Estimated by a model fitted to DFT

## cubic YPt₃ (100) deposited on cubic PtSn₂ (111)
ML-r²SCAN+rVV10 results
W_sep: 2.74 J m-2

## orthorhombic YGe (001) deposited on monoclinic MoO₂ (101̄)
ML-r²SCAN+rVV10 results
W_sep: 1.85 J m-2

## CuPd (110)/LaScO₃ (001) stack
ML-r²SCAN+rVV10 results
remark: this method failed a lab check: a work of adhesion's change between two substrates
W_sep: 1.4 J m-2

## hexagonal Y₅Si₃ (0001) deposited on tetragonal CoPt (100)
ML-r²SCAN+rVV10 results
W_sep: 3.92 J m-2